Q: What does ML-DFT-r2SCAN give for BaNiIn₂Ga (space group I4̄m2)?
A: The bulk modulus B is 53 GPa.

Q: What does ML-DFT-r2SCAN give for Au₂CuMn (space group Fm3̄m)?
A: The bulk modulus B is 139 GPa.

Task: estimate the ML-DFT-r2SCAN result for Sc₂In₃Ag₃Ru₁₀Se₂ (space group C2/m).
Answer: bulk modulus B 145 GPa

Task: estimate the ML-r²SCAN+rVV10 result for C10H9CdNO8 (space group P-1).
Answer: bulk modulus B 26.7 GPa

Task: estimate the ML-r²SCAN+rVV10 result for SrFe₂O₆ (space group P321).
Answer: bulk modulus B 122 GPa

Q: What does ML-DFT-PBEsol give for Ac₇Ce₇Sb₂S₁₀ (space group Cmcm)?
A: The bulk modulus B is 71 GPa.

Task: estimate the ML-DFT-r2SCAN result for Li₂MnPtO₆ (space group C2).
Answer: bulk modulus B 94 GPa

Task: estimate the ML-r²SCAN+rVV10 result for ZrTeS (space group P3m1).
Answer: bulk modulus B 30.3 GPa